Estimates from a network trained on simulations for real and hypothetical materials (not first-principles results).

When BaNi2(PO4)2 [R-3] (at 300 K) is calculated with ML-r2SCAN+U, the 90% thermal conductivity accumulation frequency is 226 cm⁻¹.
We ran ML-r2SCAN on monoclinic Y₄Ni₂Zn₅ [P2/m] and found that its percentage of solar radiation absorbed by an opaque slab is 34.2 %.
We ran ML-r2SCAN on monoclinic ThZr₆Ge₃ [P2/m] and found that its B/G ratio is 2.02.
We ran ML-r2SCAN on UAl3C3 [P63/mmc] and found that its ε_2 at 0.75 eV excluding the intraband (Drude) term is 5.04.